# Values estimated by a neural network for known or invented materials (not first-principles results)

ML-DFT (r2SCAN) run on Mg4HfTi3O12 in P2_1/c, (0 1 0)-oriented surface finished: surface formation energy = 1.35 J/m²
ML-DFT (r2SCAN) run on aluminum silicon oxynitride glass (Si/(Al+Si) = 0.43, N/(N+O) = 0.22) (remark: a learned potential made the glass) finished: DC dielectric constant = 7.44
ML-r²SCAN+rVV10 run on cubic GaN(100)/trigonal CaMg2As2(0001) stack (remark: this method failed a lab check) finished: W_sep = 2.44 J/m²
ML-r²SCAN+rVV10 run on CoSi(110) (FeSi type)/Sr(001) interface (remark: this method failed a lab check) finished: W_sep = 1.95 J/m²
ML-DFT (r2SCAN) run on Ga0.88Ta0.12O1.62 glass (remark: a learned potential made the glass) finished: ΔE_f = -2.36 eV atom⁻¹
ML-r²SCAN+rVV10 run on double-layer CaPS3 (remark: this method failed a lab check) finished: work of separation W_sep = 0.203 J/m²
ML-HSE06 with spin–orbit coupling run on In0.5625Al0.4375As0.8125Sb0.1875/GaSb heterojunction, pseudomorphic on In0.25Ga0.75Sb(001) (remark: this method failed a lab check) finished: conduction band discontinuity ΔE_c (positive if higher in GaSb) = 0.29 eV
ML-DFT (r2SCAN) run on Ba2Ra2MgRe2O12 in C2/m finished: formation energy = -2.65 eV atom⁻¹
ML-r²SCAN+rVV10 run on InSnBSe5 in R3 finished: conduction-band effective mass = 0.246 m0
ML-r²SCAN+rVV10 run on Hf0.81Ta0.13La0.06O2.04 glass (remark: a learned potential made the glass) finished: density = 9.13 g cm⁻³
ML-DFT (r2SCAN) run on elemental iron in Im-3m, dilute limit of Ni doping finished: heat of solution ΔH_sol from the pure element = 0.17 eV
ML-r²SCAN+rVV10 with HSE06 band edges run on tetragonal Sm2O2Te(103) deposited on tetragonal AlGaAs2(100) [zincblende (110)] (remark: 4f levels left out) finished: valence band discontinuity ΔE_v (positive if higher in Sm2O2Te) = -0.47 eV
ML-hybrid DFT (HSE06) run on YSc3Ni4 in P2_1/m finished: estimated band gap = 0.00 eV
ML-r²SCAN with HSE06 band edges run on YSc2N3 in P-3m1, nitrogen self-interstitial (N_{i}), at the defect's most favorable μ limit (remark: further charges may be stable) finished: defect formation energy with E_F halfway between the VBM and CBM = 4.46 eV
ML-r²SCAN+rVV10 run on La0.46Ti0.29Zr0.25O1.77 glass (remark: a learned potential made the glass) finished: density = 5.50 g cm⁻³
ML-DFT (r2SCAN) run on Br impurity in Co at T = 650 K finished: free energy of solute segregation to grain boundaries = -1.21 eV
ML-DFT (r2SCAN) run on Ag2AlBO4 in I-4 finished: mean κ_lat at 300 K with no phonon–isotope scattering (r2SCAN phonon BTE) = 2.51 W/m-K
ML-r²SCAN with HSE06 band edges run on Au2BeSiS4 in I-42m, S vacancy (remark: further charges may be stable) finished: E(0/-1) - E_VBM = 1.18 eV
ML-DFT (r2SCAN) run on glassy Co0.75Cr0.16La0.09 (remark: a learned potential made the glass) finished: density = 7.98 g cm⁻³
ML-r²SCAN+rVV10 with HSE06 band edges run on La2SiO5(−101) (X1 oxyorthosilicate type)/Au(001) interface finished: barrier height Φ_Bn = 3.55 eV
ML-DFT (r2SCAN) run on Al8GeSb6Te in F-43m finished: compression modulus = 54 GPa
ML-DFT (r2SCAN) run on Sc3Ni8Cu in R3m finished: compression modulus = 163 GPa
ML-hybrid DFT (HSE06) run on Si0.76Al0.12Ti0.09Mg0.03O1.91 glass (remark: a learned potential made the glass) finished: estimated gap with tail states = 4.73 eV
ML-r²SCANh run on CaMg2(PO4)2 in P-3 finished: estimated band gap = 6.65 eV
ML-r²SCAN with HSE06 band edges run on Ga3Cu11Bi4O17 in P-1, copper-site vacancy (V_{Cu}) (remark: further charges may be stable) finished: E(+1/0) - E_VBM = 0.13 eV
ML-DFT (r2SCAN) run on Y5MgSc4Bi2Pd5 in I4/mmm finished: estimated band gap = 0.00 eV
ML-HSE06 with spin–orbit coupling run on In0.125Ga0.875As/ZnS0.25Se0.75 on GaAs(110) (remark: this method failed a lab check) finished: conduction band discontinuity ΔE_c (positive if higher in ZnS0.25Se0.75) = 0.14 eV
ML-r²SCAN+rVV10 run on Fm-3m NaCl(100) on R-3m AgScO2(0001) (remark: this method failed a lab check) finished: W_sep = 0.72 J/m²
ML-r²SCAN with HSE06 band edges run on film of YIn3 on Si(100), with Se segregated at the interface (remark: this method failed a lab check) finished: barrier height Φ_Bn = 0.16 eV
ML-DFT (PBEsol) run on LuGa3 in Pm-3m, (1 1 0)-oriented surface finished: work function Φ = 4.13 eV
ML-DFT (r2SCAN) run on K2PuOs3O12 in C2, (001) surface finished: work function Φ = 4.24 eV
ML-DFT (r2SCAN) run on ZnMo2O5 in P2_1 finished: formation energy = -1.93 eV atom⁻¹